Properties predicted by machine learning for possibly hypothetical materials.

ML-r2SCAN run on CuAl5Ni2 (I4/mmm) finished: largest spin magnetic moment in an atom-centered sphere = 0.34 μB
ML-r²SCAN+U run on OsCrV12Sr2O35 (P4mm) finished: largest spin magnetic moment in an atom-centered sphere = 2.43 μB
ML-r2SCAN run on PdUSi (I41md) finished: largest spin magnetic moment in an atom-centered sphere = 2.30 μB
ML-r2SCAN run on MnVTi (Amm2) finished: largest spin magnetic moment in an atom-centered sphere = 2.58 μB
ML-r²SCAN+U run on PdIr2O6 (P42/mnm) finished: largest spin magnetic moment in an atom-centered sphere = 0.40 μB
ML-r²SCAN+U run on InCeO3 (Pnma) finished: largest spin magnetic moment in an atom-centered sphere = 0.95 μB
ML-r2SCAN run on VSrF5 (C2/c) finished: largest spin magnetic moment in an atom-centered sphere = 1.40 μB
ML-r2SCAN run on MnLiSb3C3N6 (Fmmm) finished: largest spin magnetic moment in an atom-centered sphere = 3.95 μB
ML-r²SCAN+rVV10 run on Sc6IrZr2 (P-31m) finished: largest spin magnetic moment in an atom-centered sphere = 0.28 μB
ML-r²SCAN+U run on Pd2FeO5 (C2/c) finished: largest spin magnetic moment in an atom-centered sphere = 3.70 μB
ML-r2SCAN run on UPbNa2S4 (P2/m) finished: largest spin magnetic moment in an atom-centered sphere = 1.94 μB
ML-r2SCAN run on Cu2TcMg6 (P-62m) finished: largest spin magnetic moment in an atom-centered sphere = 1.16 μB
ML-r²SCAN+rVV10 run on C24H16HgMn2N4S6As2 (P-1) finished: largest spin magnetic moment in an atom-centered sphere = 4.08 μB
ML-r²SCAN+U run on CoCd2O4 (Fd-3m) finished: largest spin magnetic moment in an atom-centered sphere = 3.01 μB
ML-r²SCAN+U run on CdMn4SiO11 (C2/m) finished: largest spin magnetic moment in an atom-centered sphere = 2.64 μB
ML-r2SCAN run on trinickel aluminide (Ni3Al) (P4/mmm) finished: largest spin magnetic moment in an atom-centered sphere = 0.50 μB
ML-r²SCAN+U run on Co3TiSr4O12 (I4/mmm) finished: largest spin magnetic moment in an atom-centered sphere = 2.14 μB
ML-r2SCAN run on Bi3Ni2 (R-3c) finished: largest spin magnetic moment in an atom-centered sphere = 0.37 μB
ML-r2SCAN run on La3Y3Sc18Al4Co8 (P321) finished: largest spin magnetic moment in an atom-centered sphere = 1.02 μB
ML-r²SCAN+U run on Cu3Mg2CaSe6O24 (P21/c) finished: largest spin magnetic moment in an atom-centered sphere = 0.75 μB
ML-r2SCAN run on NiNa5O2Se (P4/mmm) finished: largest spin magnetic moment in an atom-centered sphere = 0.94 μB
ML-r2SCAN run on NaZr5In2Si2Ir2Pt (I4mm) finished: largest spin magnetic moment in an atom-centered sphere = 0.19 μB
ML-r2SCAN run on Sc6Co11Sn2Ge14Rh3 (P-4m2) finished: largest spin magnetic moment in an atom-centered sphere = 0.60 μB
ML-r2SCAN run on Fe8GaAlAs2 (P-6m2) finished: largest spin magnetic moment in an atom-centered sphere = 2.78 μB
ML-r2SCAN run on Ir2Se (Pnnm) finished: largest spin magnetic moment in an atom-centered sphere = 0.30 μB
ML-r2SCAN run on Fe4CrHf5 (P4/mmm) finished: largest spin magnetic moment in an atom-centered sphere = 2.38 μB
ML-r2SCAN run on In2Cr2Zn5Hf2Y2 (P2) finished: largest spin magnetic moment in an atom-centered sphere = 3.38 μB
ML-r2SCAN run on Rh8Cu3N (P-31m) finished: largest spin magnetic moment in an atom-centered sphere = 0.31 μB
ML-r2SCAN run on NiSe2Al9 (P6/mmm) finished: largest spin magnetic moment in an atom-centered sphere = 0.33 μB
ML-r2SCAN run on Ga2Ni5Ge (I4/mcm) finished: largest spin magnetic moment in an atom-centered sphere = 0.24 μB
ML-r²SCAN+rVV10 run on NpSc3Cs3O8 (R-3m) finished: largest spin magnetic moment in an atom-centered sphere = 2.51 μB
ML-r2SCAN run on Ir4Fe4Ga3In (P-4m2) finished: largest spin magnetic moment in an atom-centered sphere = 3.10 μB